Formula; Symmetry; System; Method; Remark; Result
Sc₂S₃; C2/m, monoclinic; Y_Sc center, in the growth environment that most promotes this defect; ML-r²SCAN with HSE06 band edges; further charges may be stable; formation energy (E_F = E_g/2) 0.15 eV
Ba₇Ir₂PdO₇; P4̄m2, tetragonal; -; ML-DFT (r2SCAN); -; ω_p 2.11 eV
litharge-type SnO(001) with a CuZn(110) overlayer; -; -; ML-r²SCAN+rVV10 with HSE06 band edges; -; electron Schottky barrier -0.26 eV
GaGeS3; P-31m; (0001) surface, from the bulk band edges; ML-DFT (r2SCAN); -; ionisation energy 6.32 eV
ordered AlSb₀.₅P₀.₅; I4̄2d, tetragonal; Pᵢ center; ML-hybrid DFT (HSE06); further charges may be stable; E(1+/0) - E_VBM 0.74 eV
RbY₂ZnP₃S₉; Cm, monoclinic; -; ML-hybrid DFT (HSE06); -; predicted electronic band gap 3.02 eV
cubic GeTe(110)/cubic CdSe(110) interface, coincidence cell 2; -; -; ML-r²SCAN+rVV10 with HSE06 band edges; -; valence-band edge of GeTe above that of CdSe 1.52 eV
amorphous B70N30 at 2.391 g/cm³; -; -; ML-r²SCAN+rVV10; a learned potential made the glass; ΔE_f -0.41 eV/atom